Estimates for ideal, clean interfaces

## Ag (111) [Fm-3m] grown on SrSn (010) [Cmcm]
surrogate r2SCAN+rVV10 results
ideal work of separation (W_sep): 1.12 J/m^2

## LiPb (11-20) [R-3m] grown on ZrGe2 (021) [Cmcm]
surrogate r2SCAN+rVV10 results
ideal work of separation (W_sep): 1.15 J/m^2

## Pt (100) [Fm-3m] grown on NiO (100) [Fm-3m]
surrogate r2SCAN+rVV10 results
remark: this method failed a lab check: work of separation
ideal work of separation (W_sep): 1.58 J/m^2

## VN (100) [Fm-3m] grown on PtP2 (100) [Pa-3]
surrogate r2SCAN+rVV10 results
remark: this method failed a lab check: work of separation
ideal work of separation (W_sep): 2.03 J/m^2

## P3121 IrGe4(10-11) on P63/mmc La(0001)
surrogate r2SCAN+rVV10 results
ideal work of separation (W_sep): 2.79 J/m^2

## Ca (001)/LaScO3 (100)
surrogate r2SCAN+rVV10 results
remark: this method failed a lab check: a work of adhesion's change between two substrates
separation work: 1.06 J/m^2

## P4/nmm Ta2Se(001) on Pnma NaMgF3(010)
surrogate r2SCAN+rVV10 results
remark: this method failed a lab check: work of separation
ideal work of separation (W_sep): 0.3 J/m^2

## Fm-3m RbF(100) on R-3m NaErS2(0001)
surrogate r2SCAN+rVV10 results
ideal work of separation (W_sep): 0.51 J/m^2

## Os (0001) [P63/mmc] grown on NbP (001) [I41md]
surrogate r2SCAN+rVV10 results
ideal work of separation (W_sep): 5.4 J/m^2

## Fd-3m Bi2Ru2O7(110) on F-43m CuCl(110)
surrogate r2SCAN+rVV10 results
remark: this method failed a lab check: work of separation
ideal work of separation (W_sep): 0.78 J/m^2

## P4/nmm LiOH(001) on P4/nmm ThOS(001)
surrogate r2SCAN+rVV10 results
ideal work of separation (W_sep): 0.24 J/m^2

## RuB2 (110) [Pmmn] grown on MgPd (111) [Pm-3m]
surrogate r2SCAN+rVV10 results
ideal work of separation (W_sep): 3.16 J/m^2

## Pm-3m HoTl(100) on P4/nmm ZrSiS(001)
surrogate r2SCAN+rVV10 results
ideal work of separation (W_sep): 1.89 J/m^2

## NiSi (001) [Pnma] grown on Pt (110) [Fm-3m]
surrogate r2SCAN+rVV10 results
ideal work of separation (W_sep): 4.47 J/m^2

## Pt2Te3 (0001) [R-3m] grown on NiGe (011) [Pnma]
surrogate r2SCAN+rVV10 results
ideal work of separation (W_sep): 0.77 J/m^2

## BN (100) [F-43m] grown on ZrOS (100) [P213]
surrogate r2SCAN+rVV10 results
ideal work of separation (W_sep): 2.63 J/m^2

## Au (100) [Fm-3m] grown on La2O2Te (103) [I4/mmm]
surrogate r2SCAN+rVV10 results
remark: this method failed a lab check: work of separation
ideal work of separation (W_sep): 1.1 J/m^2

## TaNi2 (001) [I4/mmm] grown on PbS (100) [Fm-3m]
surrogate r2SCAN+rVV10 results
remark: this method failed a lab check: work of separation
ideal work of separation (W_sep): 2.18 J/m^2

## Ba (110)/OsB2 (210)
surrogate r2SCAN+rVV10 results
remark: this method has passed no lab check, and failed one on pairs that react
separation work: 2.12 J/m^2

## PdCu3 (110) [Pm-3m] grown on HfSi2 (021) [Cmcm]
surrogate r2SCAN+rVV10 results
ideal work of separation (W_sep): 3.3 J/m^2

## Pb (100) [Fm-3m] grown on Sc4C3 (110) [I-43d]
surrogate r2SCAN+rVV10 results
remark: this method failed a lab check: work of separation
ideal work of separation (W_sep): 1.6 J/m^2

## Pm-3m YB6(111) on R32 Ni3S2(01-12)
surrogate r2SCAN+rVV10 results
ideal work of separation (W_sep): 2.15 J/m^2

## La2TiO5 (100) [Pnma] grown on SmSI (0001) [R-3m]
surrogate r2SCAN+rVV10 results
ideal work of separation (W_sep): 0.45 J/m^2

## Al (111) [Fm-3m] grown on Ti (10-11) [P63/mmc]
surrogate r2SCAN+rVV10 results
ideal work of separation (W_sep): 3.5 J/m^2

## LaMg (111) [Pm-3m] grown on Si3N4 (10-10) [P63/m]
surrogate r2SCAN+rVV10 results
remark: this method failed a lab check: work of separation
ideal work of separation (W_sep): 2.87 J/m^2

## TaTe2 (20-1) [C2/m] grown on CdTe (110) [F-43m]
surrogate r2SCAN+rVV10 results
remark: this method failed a lab check: work of separation
ideal work of separation (W_sep): 0.24 J/m^2

## HfO2 (001) [P42/nmc] grown on NaTmS2 (10-14) [R-3m]
surrogate r2SCAN+rVV10 results
ideal work of separation (W_sep): 0.75 J/m^2

## AgCl (100) [Fm-3m] grown on CuPN2 (101) [I-42d]
surrogate r2SCAN+rVV10 results
ideal work of separation (W_sep): 1.4 J/m^2

## Mg (0001) [P63/mmc] grown on CoGe (001) [C2/m]
surrogate r2SCAN+rVV10 results
ideal work of separation (W_sep): 2.45 J/m^2

## MgF2 (100) [P42/mnm] grown on YF3 (010) [Pnma]
surrogate r2SCAN+rVV10 results
ideal work of separation (W_sep): 0.7 J/m^2

## AlInN2 (100) [Pmc21] [wurtzite (11-20)] grown on TiNiSn (110) [F-43m]
surrogate r2SCAN+rVV10 results
ideal work of separation (W_sep): 2.48 J/m^2

## HfMo2 (111) [Fd-3m] grown on Mo2C (010) [Pbcn]
surrogate r2SCAN+rVV10 results
ideal work of separation (W_sep): 5.35 J/m^2